Machine-learning estimates for materials that may not exist:

Calculations on Sr on Ba's site in Ba2SrTeO6 (space group Fm-3m) (in the growth that favours it most) with ML-r²SCAN with HSE06 band edges (remark: further charges may be stable) yield a formation energy with Fermi level at valence band top (charge +2) of -0.05 eV.
Calculations on an iron-on-thallium substitution (Fe(Tl)) in Tl₂Se₃ (space group Cc, monoclinic) (under the most favorable growth conditions for the defect) with ML-r²SCAN+rVV10 with HSE06 band edges (remark: further charges may be stable) yield a formation energy with Fermi level at valence band top (charge +2) of 0.62 eV.
With ML-r²SCAN+rVV10 with HSE06 band edges, we obtain for a vanadium-on-magnesium substitution in MgCdSe₂ (space group R3m, rhombohedral) (under the most favorable growth conditions for the defect) (remark: further charges may be stable) a formation energy with Fermi level at valence band top (charge +2) of -0.21 eV.
With ML-r²SCAN with HSE06 band edges, we obtain for a missing calcium atom (v(Ca)) in triclinic CaGe₂O₅ (under the most favorable growth conditions for the defect) (remark: further charges may be stable) a formation energy with Fermi level at valence band top (charge +2) of 3.39 eV.
With ML-r²SCAN+rVV10 with HSE06 band edges, we obtain for Li on Ca's site in Ba2CaBi2 (space group Cmc21) (in the growth that favours it most) (remark: further charges may be stable) a formation energy with Fermi level at valence band top (charge +2) of 1.45 eV.
Calculations on a tellurium-on-oxygen substitution (Te(O)) in Ba₃SrZn₂W₂O₁₂ (space group R3m, rhombohedral) (under the most favorable growth conditions for the defect) with ML-r²SCAN with HSE06 band edges (remark: further charges may be stable) yield a formation energy with Fermi level at valence band top (charge +2) of -1.60 eV.
Calculations on antisite selenium on the manganese sublattice (Se(Mn)) in Mg₂MnSe₃ (space group Cc, monoclinic) (under the most favorable growth conditions for the defect) with ML-r²SCAN+rVV10 with HSE06 band edges (remark: further charges may be stable) yield a formation energy with Fermi level at valence band top (charge +2) of 0.54 eV.
Calculations on antisite phosphorus on the molybdenum sublattice (P(Mo)) in P₂MoS₆ (space group C2/m, monoclinic) (under the most favorable growth conditions for the defect) with ML-r²SCAN+rVV10 with HSE06 band edges (remark: further charges may be stable) yield a formation energy with Fermi level at valence band top (charge +2) of 0.64 eV.
With ML-r²SCAN with HSE06 band edges, we obtain for a terbium-on-neodymium substitution (Tb(Nd)) in NdCuS₂ (space group P2₁/c, monoclinic) (under the most favorable growth conditions for the defect) (remark: further charges may be stable) a formation energy with Fermi level at valence band top (charge +2) of 1.01 eV.
With ML-r²SCAN+rVV10 with HSE06 band edges, we obtain for antisite tellurium on the mercury sublattice (Te(Hg)) in Cs₂MgCd₂HgTe₅ (space group P4̄2m, tetragonal) (under the most favorable growth conditions for the defect) (remark: further charges may be stable) a formation energy with Fermi level at valence band top (charge +2) of 0.60 eV.
With ML-r²SCAN+rVV10 with HSE06 band edges, we obtain for antisite selenium on the tungsten sublattice (Se(W)) in W₂GeSe₆ (space group P6̄m2, hexagonal) (under the most favorable growth conditions for the defect) (remark: further charges may be stable) a formation energy with Fermi level at valence band top (charge +2) of 3.07 eV.
Calculations on As on P's site in NaP (space group P212121) (in the growth that favours it most) with ML-r²SCAN with HSE06 band edges (remark: further charges may be stable) yield a formation energy with Fermi level at valence band top (charge +2) of 0.93 eV.
With ML-r²SCAN with HSE06 band edges, we obtain for a missing oxygen atom (v(O)) in BaSb₂O₆ (space group P3̄1m, trigonal) (under the most favorable growth conditions for the defect) (remark: further charges may be stable) a formation energy with Fermi level at valence band top (charge +2) of -3.79 eV.
Calculations on interstitial O in GdAsO4 (space group I41/amd) (in the growth that favours it most) with ML-r²SCAN with HSE06 band edges (remark: further charges may be stable) yield a formation energy with Fermi level at valence band top (charge +2) of 1.44 eV.
Calculations on Se vacancy in B2Se2S (space group I41md) (in the growth that favours it most) with ML-r²SCAN+rVV10 with HSE06 band edges (remark: further charges may be stable) yield a formation energy with Fermi level at valence band top (charge +2) of 1.95 eV.
Calculations on a missing oxygen atom (v(O)) in HfGe₂O₆ (space group C2/c, monoclinic) (under the most favorable growth conditions for the defect) with ML-r²SCAN with HSE06 band edges (remark: further charges may be stable) yield a formation energy with Fermi level at valence band top (charge +2) of -4.83 eV.